Machine-learning estimates, not calculations

ML-estimated r2SCAN+rVV10 predicts that P63/mmc Be(0001) on I4/mmm SrO2(001) (remark: this method failed a lab check: work of separation) has an interfacial work of separation of 1.81 J/m^2.

ML-estimated r2SCAN+rVV10 gives P-3m1 SiTe2(10-10) on P41212 TeO2(110) (remark: this method failed a lab check: work of separation) an interfacial work of separation of 0.28 J/m^2.

ML-estimated r2SCAN+rVV10 predicts that hexagonal V2GaC(0001)/cubic Cu3Au(100) has an interfacial work of separation of 4.4 J/m^2.

ML-estimated r2SCAN+rVV10 predicts that orthorhombic BiTi8O7(010)/orthorhombic HfSi2(021) has an interfacial work of separation of 1.71 J/m^2.

ML-estimated r2SCAN+rVV10 gives orthorhombic LaRh(010)/tetragonal HgCdTe2(001) [zincblende (100)] (remark: this method failed a lab check: work of separation) an interfacial work of separation of 1.63 J/m^2.

ML-estimated r2SCAN+rVV10 gives rhombohedral IrF3(10-11)/cubic SrSe(100) an interfacial work of separation of 1.52 J/m^2.

ML-estimated r2SCAN+rVV10 gives P4/nmm TaMoN(001) on P4/nmm BiOF(001) (remark: this method failed a lab check: work of separation) an interfacial work of separation of 1.03 J/m^2.

ML-estimated r2SCAN+rVV10 predicts that tetragonal Ag4SiO4(101)/cubic Li2Se(111) has an interfacial work of separation of 1.36 J/m^2.

ML-estimated r2SCAN+rVV10 gives Fm-3m KI(110) on C2/m BaBiO3(111) an interfacial work of separation of 0.39 J/m^2.

ML-estimated r2SCAN+rVV10 predicts that tetragonal Ga2AsP(001) [zincblende (100)]/monoclinic Bi2O3(10-1) has an interfacial work of separation of 0.82 J/m^2.

ML-estimated r2SCAN+rVV10 predicts that Im-3m Na(110) on Fd-3m Y2Ti2O7(110) (remark: this method failed a lab check: work of separation) has an interfacial work of separation of 0.85 J/m^2.

ML-estimated r2SCAN+rVV10 predicts that Pnma Co2Si(100) on Pm-3m BaMoO3(100) has an interfacial work of separation of 3.08 J/m^2.